crystalline V3WN4 on amorphous ZrO2 | ML-r²SCAN (remark: a learned potential made the glass) | unrelaxed work of adhesion 2.13 J m-2
film of crystalline Al3Ta on amorphous ZrO2 | ML-r²SCAN (remark: a learned potential made the glass) | unrelaxed work of adhesion 2.33 J m-2
film of TiSi on amorphous HfSiO4, interfacial oxygen 7 nm⁻² | ML-r²SCAN (remark: a learned potential made the glass) | unrelaxed work of adhesion 2.02 J m-2
film of AuPt on amorphous ZrO2, interfacial oxygen 2 nm⁻² | ML-r²SCAN (remark: a learned potential made the glass) | unrelaxed work of adhesion 1.94 J m-2
film of CoRe on amorphous SiO2 | ML-r²SCAN (remark: a learned potential made the glass) | unrelaxed work of adhesion 1.08 J m-2
film of largely disordered Al3Hf on amorphous Al2O3 | ML-r²SCAN (remark: a learned potential made the glass) | unrelaxed work of adhesion 1.96 J m-2
largely disordered HfIr on amorphous HfSiO4 with 2 O/nm² between them | ML-r²SCAN (remark: a learned potential made the glass) | unrelaxed work of adhesion 3.03 J m-2
film of Al3Pt on amorphous Al2O3 | ML-r²SCAN (remark: a learned potential made the glass) | unrelaxed work of adhesion 1.81 J m-2